orthorhombic Cu2ZnGeSe2S2 in Pmn21, at T = 300 K by ML-r2SCAN -> heat capacity weighted anharmonic linewidth percent of frequency 2.5
hexagonal Y3MnGaO7 in P63, at T = 300 K by ML-r2SCAN -> heat capacity weighted anharmonic linewidth percent of frequency 2.9
monoclinic SrO2 in C2/c, at T = 300 K by ML-r2SCAN -> heat capacity weighted anharmonic linewidth percent of frequency 2.8
tetragonal Na7VN4 in P42/nmc, at T = 300 K by ML-r2SCAN -> heat capacity weighted anharmonic linewidth percent of frequency 3.4
orthorhombic Zn5Se4S in Immm, at T = 300 K by ML-r2SCAN -> heat capacity weighted anharmonic linewidth percent of frequency 6.7
tetragonal ZrSn2O6 in P42/mnm, at T = 300 K by ML-r2SCAN+U -> heat capacity weighted anharmonic linewidth percent of frequency 1.1
Be3Zn6As2S13 in Cc, at 300 K by ML-r2SCAN+rVV10 -> heat capacity weighted anharmonic linewidth percent of frequency 1.7
rhombohedral BaSn5P6O26 in R-3, at T = 300 K by ML-r2SCAN -> heat capacity weighted anharmonic linewidth percent of frequency 2.1
orthorhombic Mg3Zr2O7 in Cmc21, at T = 300 K by ML-r2SCAN -> heat capacity weighted anharmonic linewidth percent of frequency 3.0
Mg2TeS in P-4m2, at 300 K by ML-r2SCAN -> heat capacity weighted anharmonic linewidth percent of frequency 1.0
beta-AlF3, at T = 300 K by ML-r2SCAN -> heat capacity weighted anharmonic linewidth percent of frequency 1.4
monoclinic Hg5Pb10Br6Cl4O10 in C2/m, at T = 300 K by ML-r2SCAN+rVV10 -> heat capacity weighted anharmonic linewidth percent of frequency 7.2
triclinic Mg2HgSe3 in P1, at T = 300 K by ML-r2SCAN -> heat capacity weighted anharmonic linewidth percent of frequency 3.3
tetragonal V7In2Sb7O38 in I4/mmm, at T = 300 K by ML-r2SCAN -> heat capacity weighted anharmonic linewidth percent of frequency 2.7
orthorhombic YF3 in Cmcm, at T = 300 K by ML-r2SCAN -> heat capacity weighted anharmonic linewidth percent of frequency 2.5
MgSi4(VO4)6 in R-3, at 300 K by ML-r2SCAN -> heat capacity weighted anharmonic linewidth percent of frequency 2.5
tetragonal CaZnGeO4 in P4122, at T = 300 K by ML-r2SCAN -> heat capacity weighted anharmonic linewidth percent of frequency 2.5
hexagonal InTa7O19 in P-6c2, at T = 300 K by ML-r2SCAN -> heat capacity weighted anharmonic linewidth percent of frequency 6.5
monoclinic PtGe2Si2S2 in C2/m, at T = 300 K by ML-r2SCAN+rVV10 -> heat capacity weighted anharmonic linewidth percent of frequency 0.7
LiNbO3 in R3c, at 300 K by ML-r2SCAN -> heat capacity weighted anharmonic linewidth percent of frequency 3.2
monoclinic CaTi(AsO4)2 in C2/m, at T = 300 K by ML-r2SCAN -> heat capacity weighted anharmonic linewidth percent of frequency 3.5
cubic Mg2BeRh6Se12 in Fd-3m, at T = 300 K by ML-r2SCAN -> heat capacity weighted anharmonic linewidth percent of frequency 0.5
tetragonal RbCd4As3 in P4/mmm, at T = 300 K by ML-r2SCAN -> heat capacity weighted anharmonic linewidth percent of frequency 5.8
BaSrTiF6 in P21/m, at 300 K by ML-r2SCAN+U -> heat capacity weighted anharmonic linewidth percent of frequency 5.7
Gd3BiO6 in Cmc21, at 300 K by ML-r2SCAN -> heat capacity weighted anharmonic linewidth percent of frequency 3.4
orthorhombic CH7ClCuN2O6 in Pnma, at T = 300 K by ML-r2SCAN+U -> heat capacity weighted anharmonic linewidth percent of frequency 6.9
monoclinic AgInTeSe in Cc, at T = 300 K by ML-r2SCAN+rVV10 -> heat capacity weighted anharmonic linewidth percent of frequency 5.6
CdAl2Se4 in Pnnm, at 300 K by ML-r2SCAN+rVV10 -> heat capacity weighted anharmonic linewidth percent of frequency 1.4
cubic Ca3LaAs3 in P213, at T = 300 K by ML-r2SCAN -> heat capacity weighted anharmonic linewidth percent of frequency 1.4
tetragonal Ba2CuIrO6 in I4/m, at T = 300 K by ML-r2SCAN+U -> heat capacity weighted anharmonic linewidth percent of frequency 3.1
rhombohedral CuMo3(PO4)6 in R3, at T = 300 K by ML-r2SCAN -> heat capacity weighted anharmonic linewidth percent of frequency 3.7
SrBaLi2P2 in P-3m1, at 300 K by ML-r2SCAN -> heat capacity weighted anharmonic linewidth percent of frequency 2.6